| Compound | Symmetry | Functional | Hole mass [m0] |
|---|---|---|---|
| K3WO(SH)S3 | Pmn21 | ML-r2SCAN+rVV10 | 5.1 |
| GaClF2 | No. 130 | ML-r2SCAN+rVV10 | 2.72 |